Approximate values from a learned model for known or invented materials (not first-principles results).

Q: What does ML-r²SCAN give for Ba3Fe2Si5 (space group No. 69)?
A: The resistivity times mean free path along worst axis is 122 ×10⁻¹⁶ Ω m².

Q: What does ML-r²SCAN give for Ta3Be2P (space group No. 194)?
A: The resistivity times mean free path along worst axis is 26 ×10⁻¹⁶ Ω m².

Q: What does ML-r²SCAN give for Cu2SiSe (space group Cm)?
A: The resistivity times mean free path along worst axis is 121 ×10⁻¹⁶ Ω m².

Task: estimate the ML-r²SCAN result for La3ScPt4 (space group No. 123).
Answer: resistivity times mean free path along worst axis 16 ×10⁻¹⁶ Ω m²

Task: estimate the ML-r²SCAN result for Sr2Rh2Ge (space group No. 15).
Answer: resistivity times mean free path along worst axis 49 ×10⁻¹⁶ Ω m²

Q: What does ML-r²SCAN give for SrScMgPd2 (space group No. 174)?
A: The resistivity times mean free path along worst axis is 24 ×10⁻¹⁶ Ω m².

Q: What does ML-r²SCAN give for Ce2Ni3Si6 (space group No. 65)?
A: The resistivity times mean free path along worst axis is 60 ×10⁻¹⁶ Ω m².

Task: estimate the ML-r²SCAN result for Sr8PdAu2 (space group No. 12).
Answer: resistivity times mean free path along worst axis 44 ×10⁻¹⁶ Ω m²

Task: estimate the ML-r²SCAN result for TmIrSn (space group No. 62).
Answer: resistivity times mean free path along worst axis 29 ×10⁻¹⁶ Ω m²

Q: What does ML-r²SCAN give for ScTi2Al2 (space group No. 127)?
A: The resistivity times mean free path along worst axis is 35 ×10⁻¹⁶ Ω m².

Task: estimate the ML-r²SCAN result for Ti13Co8Ga9 (space group No. 160).
Answer: resistivity times mean free path along worst axis 127 ×10⁻¹⁶ Ω m²

Q: What does ML-r²SCAN give for LaSc2HfO4 (space group No. 10)?
A: The resistivity times mean free path along worst axis is 29 ×10⁻¹⁶ Ω m².

Task: estimate the ML-r²SCAN result for Ba2RhNi (space group No. 11).
Answer: resistivity times mean free path along worst axis 68 ×10⁻¹⁶ Ω m²

Task: estimate the ML-r²SCAN result for Ba10Mg6Zn12Ni2Ag5Pt (space group No. 156).
Answer: resistivity times mean free path along worst axis 52 ×10⁻¹⁶ Ω m²

Q: What does ML-r²SCAN give for Mg4Zr4Zn9Au4 (space group No. 71)?
A: The resistivity times mean free path along worst axis is 38 ×10⁻¹⁶ Ω m².

Q: What does ML-r²SCAN give for W5RhIr6 (space group No. 71)?
A: The resistivity times mean free path along worst axis is 21 ×10⁻¹⁶ Ω m².

Q: What does ML-r²SCAN give for Sn3Mg3Sb8 (space group No. 71)?
A: The resistivity times mean free path along worst axis is 45 ×10⁻¹⁶ Ω m².

Q: What does ML-r²SCAN give for InGa3Al (space group C2/m)?
A: The resistivity times mean free path along worst axis is 14 ×10⁻¹⁶ Ω m².

Task: estimate the ML-r²SCAN result for Al3Mo4 (space group R-3).
Answer: resistivity times mean free path along worst axis 21 ×10⁻¹⁶ Ω m²

Q: What does ML-r²SCAN give for Ca7Ni2Ag8Sb10 (space group No. 164)?
A: The resistivity times mean free path along worst axis is 167 ×10⁻¹⁶ Ω m².

Q: What does ML-r²SCAN give for Ca29Ti21SiPt7Au (space group No. 123)?
A: The resistivity times mean free path along worst axis is 110 ×10⁻¹⁶ Ω m².

Q: What does ML-r²SCAN give for Ba8PtAu2La (space group P-3m1)?
A: The resistivity times mean free path along worst axis is 58 ×10⁻¹⁶ Ω m².

Task: estimate the ML-r²SCAN result for Ca4Mn2NiC5 (space group No. 12).
Answer: resistivity times mean free path along worst axis 171 ×10⁻¹⁶ Ω m²

Q: What does ML-r²SCAN give for CeIrSi3 (space group No. 107)?
A: The resistivity times mean free path along worst axis is 35 ×10⁻¹⁶ Ω m².

Q: What does ML-r²SCAN give for La5Mg4Mn (space group No. 123)?
A: The resistivity times mean free path along worst axis is 41 ×10⁻¹⁶ Ω m².

Q: What does ML-r²SCAN give for Y4Sc6Co3Pd4Pt2 (space group No. 156)?
A: The resistivity times mean free path along worst axis is 41 ×10⁻¹⁶ Ω m².

Q: What does ML-r²SCAN give for W4NbCo3 (space group Pmmm)?
A: The resistivity times mean free path along worst axis is 18 ×10⁻¹⁶ Ω m².

Q: What does ML-r²SCAN give for Sc3IrV3Sn2 (space group No. 189)?
A: The resistivity times mean free path along worst axis is 76 ×10⁻¹⁶ Ω m².

Q: What does ML-r²SCAN give for Y2CoAgGa (space group No. 11)?
A: The resistivity times mean free path along worst axis is 39 ×10⁻¹⁶ Ω m².

Task: estimate the ML-r²SCAN result for Ba6Rh2Li (space group P-62m).
Answer: resistivity times mean free path along worst axis 49 ×10⁻¹⁶ Ω m²

Q: What does ML-r²SCAN give for LaCo6Cu4 (space group No. 187)?
A: The resistivity times mean free path along worst axis is 20 ×10⁻¹⁶ Ω m².

Q: What does ML-r²SCAN give for Tl2Cr3Bi2Te10Ru6 (space group No. 21)?
A: The resistivity times mean free path along worst axis is 245 ×10⁻¹⁶ Ω m².